Surrogate-model predictions

Q: What does surrogate r2SCAN+rVV10 give for AlTi4N3(0001) [P6_3/mmc] on top of Ni(110) [Fm-3m]?
A: The work of separation is 5.65 J/m2.

Q: What does surrogate r2SCAN+rVV10 give for MnPt(101) [P4/mmm] on top of TiH2(101) [I4/mmm]?
A: The work of separation is 2.72 J/m2.

Q: What does surrogate r2SCAN+rVV10 give for TiSi(001) [Pnma] on top of TmTl(100) [Pm-3m]?
A: The work of separation is 2.71 J/m2.

Task: estimate the surrogate r2SCAN+rVV10 result for P-3m1 TiTe2(0001) on Cmcm KCuO2(010) (remark: this method failed a lab check: work of separation).
Answer: work of separation 0.22 J/m2

Q: What does surrogate r2SCAN+rVV10 give for Sc2C(01-11) [P-3m1] on top of RbHoS2(10-11) [R-3m] (remark: this method failed a lab check: work of separation)?
A: The work of separation is 1.21 J/m2.

Task: estimate the surrogate r2SCAN+rVV10 result for Cmcm NiB(010) on Fm-3m LaSe(100).
Answer: work of separation 1.89 J/m2

Q: What does surrogate r2SCAN+rVV10 give for the Ni2Si(101) (Co2Si type)–Pt3Sn(111) interface (remark: this method has passed no lab check, and failed one on pairs that react)?
A: The work of separation is 3.36 J/m2.

Task: estimate the surrogate r2SCAN+rVV10 result for Cu(111) [Fm-3m] on top of PaN(111) [Fm-3m].
Answer: work of separation 3.48 J/m2

Q: What does surrogate r2SCAN+rVV10 give for Pm-3m TiRu(100) on I4/mmm La2O2Te(103) (remark: this method failed a lab check: work of separation)?
A: The work of separation is 1.94 J/m2.

Q: What does surrogate r2SCAN+rVV10 give for Dy(10-10) [P6_3/mmc] on top of ThS2(001) [Pnma] (remark: this method failed a lab check: work of separation)?
A: The work of separation is 1.85 J/m2.

Q: What does surrogate r2SCAN+rVV10 give for P6/mmm BaAg5(10-10) on Fm-3m Pb(100)?
A: The work of separation is 1.25 J/m2.

Task: estimate the surrogate r2SCAN+rVV10 result for YRh2(111) [Fd-3m] on top of CaCrO4(110) [I4_1/amd] (remark: this method failed a lab check: work of separation).
Answer: work of separation 1.77 J/m2

Q: What does surrogate r2SCAN+rVV10 give for Cu(111) [Fm-3m] on top of Rh(110) [Fm-3m]?
A: The work of separation is 3.82 J/m2.

Task: estimate the surrogate r2SCAN+rVV10 result for NbAu2(10-10) [P6/mmm] on top of TiO2(101) [I4_1/amd] (remark: this method failed a lab check: work of separation).
Answer: work of separation 2.33 J/m2

Task: estimate the surrogate r2SCAN+rVV10 result for Fm-3m Co(100) on Pnma GeS(100) (remark: this method failed a lab check: work of separation).
Answer: work of separation 1.91 J/m2

Task: estimate the surrogate r2SCAN+rVV10 result for YZn(110) [Pm-3m] on top of SrHfO3(001) [Pnma] (remark: this method failed a lab check: work of separation).
Answer: work of separation 1.6 J/m2

Q: What does surrogate r2SCAN+rVV10 give for Lu(0001) [P6_3/mmc] on top of RbDyO2(0001) [R-3m] (remark: this method failed a lab check: work of separation)?
A: The work of separation is 0.32 J/m2.

Q: What does surrogate r2SCAN+rVV10 give for Pm-3m BaMoO3(110) on Pm-3m NbRh3(100)?
A: The work of separation is 2.21 J/m2.

Task: estimate the surrogate r2SCAN+rVV10 result for Rh(110) [Fm-3m] on top of Bi2SiO5(100) [Cmc2_1] (remark: this method failed a lab check: work of separation).
Answer: work of separation 2.17 J/m2

Task: estimate the surrogate r2SCAN+rVV10 result for C(0001) [P6_3/mmc] on top of TeO3(0001) [R-3c] (remark: this method failed a lab check: work of separation).
Answer: work of separation 0.38 J/m2

Task: estimate the surrogate r2SCAN+rVV10 result for MoN(10-11) [P6_3mc] on top of Ta2B(101) [I4/mcm].
Answer: work of separation 5.36 J/m2

Q: What does surrogate r2SCAN+rVV10 give for PdGe(011) [Pnma] on top of MoGe2(100) [Pnma]?
A: The work of separation is 2.48 J/m2.

Task: estimate the surrogate r2SCAN+rVV10 result for Ba2NF(01-12) [R-3m] on top of YCuO2(10-10) [P6_3/mmc].
Answer: work of separation 0.55 J/m2

Task: estimate the surrogate r2SCAN+rVV10 result for Fd-3m Ge(110) on Pnma Sr3SiO(100).
Answer: work of separation 1.76 J/m2